Note: every value here is a machine-learned estimate of the named method's result; none was calculated or measured. Some random noise has been added.

[estimated r2SCAN+rVV10] The separation energy per unit area (after relaxation, impurity kept on the side that minimizes the energy) for the Ru(0001)/SrO(001) junction incorporating 10.8 F atoms per square nanometre (remark: this method failed a lab check: a work of adhesion's change between two substrates) is 1.6 J/m2.
The binding energy (neutral defects, energy cost of separating the pair) for the Mn–La complex (Mn_i–La_Si) in zinc-blende Si0.5Ge0.5 (compositionally ordered alloy), according to estimated HSE06 hybrid DFT, is about 2.2 eV.
[estimated r2SCAN meta-GGA] The relaxed separation energy per unit area for W(110) on Ti₅Si₃(10-10) with Cl at a coverage of 0.59 ML between them (remark: not checked against measurements) is about 0.8 J/m2.
In this work, the interface segregation energy (referenced to the dopant inside the semiconductor, negative if the best interface site attracts it) for a substitutional N atom sitting between the Nb₆C₅ film and the Si(111) surface (remark: an idealized interface) at the estimated r2SCAN meta-GGA level is -4.2 eV.
System: Re at a site normally held by Te immediately neighbouring an adsorbed Cr atom in MoTe₂ monolayer; functional: estimated HSE06 hybrid DFT; defect binding energy (pair and separate parts all uncharged, positive means bound): 1.2 eV.
The estimated HSE06 hybrid DFT number for the binding energy (isolated defects minus complex) for neutral defects of a pair made of H at an interstitial site and Pt at an interstitial site in fluorite CaF2 is 1.95 eV.
Entry for P_O-Te_O in ceria (cerium dioxide) (Fm-3m): estimated HSE06 hybrid DFT association energy (energy cost of separating the pair) for neutral defects = 1.7 eV.
For a single Fe interstitial at the interface that Si(110) forms with TaC (rock salt) (remark: an idealized interface), the estimated r2SCAN meta-GGA segregation energy (negative when the best interface site is more stable than a site inside the semiconductor) is about -2.35 eV.
The estimated HSE06 hybrid DFT value of the binding energy (positive = bound) for neutral pair from neutral constituents for the Li$_{In}$-Ti$_{In}$ complex in cubic In$_2$O$_3$ is 2.8 eV.
If you need the association energy for neutral defects (positive if bound) for a F(i)-N(i) pair in zincblende indium monophosphide (F-43m), estimated HSE06 hybrid DFT gives about 1.4 eV.
At the estimated HSE06 hybrid DFT level, the binding energy (positive if they attract) (between neutral defects) for a vacancy of N next to Pd on Ga's site in wurtzite GaN (P63mc) is 2.8 eV.
Entry for the molybdenum–silver complex (Mo_Hf–Ag_i) in monoclinic hafnia (P2_1/c): estimated HSE06 hybrid DFT pair binding energy (neutral defects, positive if bound) = 4.0 eV.
We report the estimated r2SCAN meta-GGA segregation energy (negative when the best interface site is more stable than a site inside the semiconductor) for Li at an interstitial site at the interface of Si(110) with an overlayer of Hf (remark: an idealized interface) as about -0.42 eV.
Here the binding energy (positive if they attract) (between neutral defects) for Mg on Ge's site next to Sb on O's site in alpha-quartz GeO2 (P3121) is given by estimated HSE06 hybrid DFT as 5.43 eV.
